According to ML-HSE06 + SOC, the interface of Ge0.96875Sn0.03125 with Ge0.875Sn0.125 on a (110) Si0.0625Ge0.9375 substrate (remark: this method failed a lab check) has a conduction band lineup (Ge0.875Sn0.125 measured from Ge0.96875Sn0.03125) of -0.15 eV.
At the ML-r2SCAN+rVV10 with HSE06 band edges level, 1L MoTe2 contacted by HfTe2 (remark: this method failed a lab check) shows an n-type Schottky barrier height of 1.10 eV.